{"compound": "Tl (10-10)–1L SnSe interface", "method": "ML-r2SCAN+rVV10", "energy per unit area to separate the interface into unrelaxed slabs [J m⁻²]": 0.50}
{"compound": "NiTe2–1L α-In2Se3 (octahedral In down) interface", "method": "ML-r2SCAN+rVV10", "energy per unit area to separate the interface into unrelaxed slabs [J m⁻²]": 0.32}
{"compound": "Y (0001)–1L BiOBr interface", "method": "ML-r2SCAN+rVV10", "energy per unit area to separate the interface into unrelaxed slabs [J m⁻²]": 1.71}
{"compound": "Ca2N–1L WSi2N4 interface", "method": "ML-r2SCAN+rVV10", "energy per unit area to separate the interface into unrelaxed slabs [J m⁻²]": 0.77}
{"compound": "monolayer TiS3 on Rh(111)", "method": "ML-r2SCAN+rVV10", "energy per unit area to separate the interface into unrelaxed slabs [J m⁻²]": 2.44}
{"compound": "IrO2 (110)–1L arsenene interface", "method": "ML-r2SCAN+rVV10", "energy per unit area to separate the interface into unrelaxed slabs [J m⁻²]": 2.10}
{"compound": "Pd (100)–1L GaS interface", "method": "ML-r2SCAN+rVV10", "energy per unit area to separate the interface into unrelaxed slabs [J m⁻²]": 1.33}
{"compound": "1T-TaSe2–1L PtS2 interface", "method": "ML-r2SCAN+rVV10", "energy per unit area to separate the interface into unrelaxed slabs [J m⁻²]": 0.29}
{"compound": "monolayer PtSe2 on Cr(100)", "method": "ML-r2SCAN+rVV10", "energy per unit area to separate the interface into unrelaxed slabs [J m⁻²]": 4.15}
{"compound": "NbS2–1L SnSe interface", "method": "ML-r2SCAN+rVV10", "energy per unit area to separate the interface into unrelaxed slabs [J m⁻²]": 0.49}
{"compound": "Zn (0001)–1L BiOCl interface", "method": "ML-r2SCAN+rVV10", "energy per unit area to separate the interface into unrelaxed slabs [J m⁻²]": 0.28}
{"compound": "AuIn2 (111)–1L HfS2 interface", "method": "ML-r2SCAN+rVV10", "energy per unit area to separate the interface into unrelaxed slabs [J m⁻²]": 0.50}